Q: What does ML-DFT-PBEsol give for TiNb$_3$In$_4$Fe$_{16}$ (Pmmm)?
A: The estimated E$_g$ is 0.00 eV.

Task: estimate the ML-r²SCAN+U result for Na$_2$Ni(SO$_4$)$_2$·4H$_2$O (P2$_1$/c).
Answer: hole effective mass m$_p$* 13.9 m_0

Q: What does ML-DFT-PBEsol give for Y$_{31}$TcN$_{32}$ (Pm$\bar{3}$m)?
A: The enthalpy of formation is -1.74 eV atom⁻¹.

Q: What does ML-r²SCAN with HSE06's shift give for amorphous Zr86Si14 oxynitride with 50% N (remark: a learned potential made the glass; this method failed a lab check)?
A: The estimated Tauc bandgap E$_g$ is 3.14 eV.

Task: estimate the ML-r²SCAN+rVV10 result for Rb$_2$TaSe$_3$ (P$\bar{1}$).
Answer: hole effective mass m$_p$* 5.9 m_0

Task: estimate the ML-DFT-r2SCAN result for V$_{O}$[0] in CaSn(PO$_4$)$_2$ (C2/m) (under oxygen-rich conditions).
Answer: ΔE$_f$ 4.18 eV

Task: estimate the ML-DFT-r2SCAN result for Tb$_{35}$Zr$_5$Al$_{24}$ (P2/m).
Answer: bare plasma frequency ω$_{pl}$ 1.43 eV

Task: estimate the ML-DFT-r2SCAN result for Al2NbN (R3m).
Answer: enthalpy of formation -0.69 eV atom⁻¹

Q: What does ML-DFT-r2SCAN give for Pt$_3$Hf on a-HfSiO$_4$ (remark: a learned potential made the glass; this method failed a lab check)?
A: The effective gate work function φ$_m$,eff is 4.84 eV.

Task: estimate the ML model of a dielectric-dependent hybrid + SOC result for the KNbO$_3$–Ba$_{0.5}$Sr$_{0.5}$HfO$_3$ heterointerface on a (001) Ba$_{0.5}$Pb$_{0.5}$TiO$_3$ substrate (remark: this method failed a lab check).
Answer: hole barrier from the first layer into the second layer 0.33 eV

Task: estimate the ML-DFT-r2SCAN result for As in the Cu matrix (T = 900 K).
Answer: grain boundary segregation free energy -0.58 eV

Q: What does ML-DFT-r2SCAN give for the (100) surface of NaCr$_2$BS$_4$ (I$\bar{4}$)?
A: The E$_{vac}$ − E$_{VBM}$ is 4.86 eV.

Task: estimate the ML-DFT-HSE06 result for TiSn$_2$GeO$_6$ (R3m) (remark: without LO-TO splitting).
Answer: maximum zone-center phonon frequency (no LO-TO splitting) 789 cm⁻¹

Task: estimate the ML-DFT-r2SCAN result for AlY on a-Al$_2$O$_3$, with 7 O/nm² at the interface (remark: a learned potential made the glass; this method failed a lab check).
Answer: effective gate work function φ$_m$,eff 3.26 eV

Task: estimate the ML-r²SCAN+rVV10 with HSE06 band edges result for the P6$_3$/mmc MoS$_2$(0001)/Fd$\bar{3}$m Ge(100) heterojunction.
Answer: hole barrier from the film into the substrate -0.85 eV

Task: estimate the ML-r²SCAN+rVV10 result for 1L-α-In$_2$Se$_3$ (tetrahedral In down)/RuO$_2$(110).
Answer: unrelaxed work of separation W$_{sep}$ 0.40 J/m²

Q: What does ML-DFT-r2SCAN give for CaCo$_6$Si$_4$ (P$\bar{6}$m2)?
A: The enthalpy of formation is -0.39 eV atom⁻¹.

Q: What does ML-DFT-r2SCAN give for K5Pa2Nb3O10F10 (I4/m) (remark: without LO-TO splitting)?
A: The maximum zone-center phonon frequency (no LO-TO splitting) is 909 cm⁻¹.

Task: estimate the ML-DFT-r2SCAN result for the Zn_Rb + Rb_Zn antisite pair in ordered RbMg$_{0.5}$Zn$_{0.5}$F$_3$ (Fm$\bar{3}$m) (charge: 0).
Answer: energy cost of swapping two nearby atoms 3.85 eV

Task: estimate the ML-r²SCAN+rVV10 result for the (010) surface of Cr2SnSe5 (Pca21).
Answer: E$_{vac}$ − E$_{VBM}$ 5.54 eV

Task: estimate the ML-DFT-r2SCAN result for Ca$_8$Mn$_8$O$_{21}$ (Pm).
Answer: shear modulus 78 GPa

Task: estimate the ML-DFT-r2SCAN result for ScTi$_5$Fe$_6$ (Immm).
Answer: bare plasma frequency ω$_{pl}$ 4.21 eV

Q: What does ML-r²SCAN+rVV10 give for P63mc CdS(10-10) on Fd-3m Ge(100) (remark: this method failed a lab check)?
A: The ideal work of separation (W$_{sep}$) is 0.97 J/m².

Task: estimate the ML model of a learned potential result for non-crystalline 55.8Ta$_2$O$_5$-33.3SiO$_2$-10.8Y$_2$O$_3$ (mol%).
Answer: mass density ρ$_m$ 5.80 g cm⁻³

Task: estimate the ML-r²SCAN+rVV10 with HSE06 band edges result for In(101) on LiCl(110) (rock salt structure).
Answer: electron Schottky barrier 3.70 eV

Task: estimate the ML-DFT-r2SCAN result for Sr$_3$Bi$_2$Se$_6$ (Cmcm) (remark: without LO-TO splitting).
Answer: maximum zone-center phonon frequency (no LO-TO splitting) 189 cm⁻¹

Task: estimate the ML-r²SCAN+rVV10 result for C$_{15}$H$_9$BrO (P2$_1$).
Answer: hole effective mass m$_p$* 6.9 m_0

Task: estimate the ML-DFT-r2SCAN result for La$_2$YScO$_6$ (P2$_1$/c).
Answer: shear modulus 73 GPa

Q: What does ML-r²SCAN+rVV10 give for the (100) surface of KIF$_4$ (I4/mcm)?
A: The E$_{vac}$ − E$_{VBM}$ is 6.99 eV.

Q: What does ML-RPBE give for the (110) surface of Ru2Be2Zn (I4/mmm)?
A: The E$_{ad}$ of H using RPBE is -0.51 eV.

Task: estimate the ML-r²SCAN+rVV10 with HSE06 band edges result for Sr(111) on MgF2(101) (rutile structure).
Answer: electron Schottky barrier 1.52 eV

Task: estimate the ML-DFT-r2SCAN result for Zr2Al (I4/mmm).
Answer: room-temperature resistivity 37.5 μΩ·cm